Surrogate-model predictions.

Zr2P (P-62m) was studied in ML-r²SCAN, where its intrinsic resistivity at 300 K equals 145 μΩ·cm.